Machine-learning estimates, not calculations

## cubic SiGe(110)/orthorhombic Ge2ON2(110) junction
ML-estimated r²SCAN+rVV10 results
interface separation energy: 2 J/m2

## Cmcm CaTi2O4(001) on P6/mmm ScB2(10-11)
ML-estimated r²SCAN+rVV10 results
interface separation energy: 1.9 J/m2

## Pbcn W2C(010) on I-42m Cu2ZnSiTe4(110)
ML-estimated r²SCAN+rVV10 results
remark: this method failed a lab check: work of separation
interface separation energy: 1.9 J/m2

## cubic ScAs(100)/orthorhombic CuTe(001) junction
ML-estimated r²SCAN+rVV10 results
interface separation energy: 0.5 J/m2